Within ML-r²SCAN, CsYGe3Te2S5 (C2/c) is found to have an effective mass of holes of 1.83 m0. Within ML-r2SCAN+U, SrV2MoO8 (C2/m) is found to have an effective mass of holes of 4.8 m0. C14H11CsO4 (P-1) was studied in ML-r2SCAN+rVV10, where its effective mass of holes equals 12.2 m0. Ra2RhNbO6 (Fm-3m) was studied in ML-r²SCAN, where its effective mass of holes equals 2.90 m0. double perovskite YNMO was studied in ML-r²SCAN, where its effective mass of holes equals 1.75 m0. Within ML-r²SCAN, MgTcF6 (R-3) is found to have an effective mass of holes of 14.3 m0. Cu3Sn(AsO4)4 (Pm) was studied in ML-r²SCAN, where its effective mass of holes equals 3.4 m0. Mo2As6WO21 (C2/c) was studied in ML-r2SCAN+U, where its effective mass of holes equals 12.6 m0. Within ML-r2SCAN+rVV10, RbTl4Br2Cl3 (Immm) is found to have an effective mass of holes of 0.69 m0. ZnInAlF6 (Imma) was studied in ML-r²SCAN, where its effective mass of holes equals 6.2 m0. Within ML-r²SCAN, CaZrAs2O8 (I-4m2) is found to have an effective mass of holes of 3.09 m0. Within ML-r2SCAN+rVV10, PuSBr (Pmmn) is found to have an effective mass of holes of 6.0 m0. CuH28C28N8O5 (P-1) was studied in ML-r2SCAN+rVV10, where its effective mass of holes equals 19.7 m0. YMnInSe3 (Cm) was studied in ML-r2SCAN+rVV10, where its effective mass of holes equals 0.91 m0. Within ML-r²SCAN, BaMoS5 (P21/c) is found to have an effective mass of holes of 3.15 m0. Within ML-r2SCAN+U, Cr3Fe4Ni6As6O31 (P2_1/m) is found to have an effective mass of holes of 15.2 m0.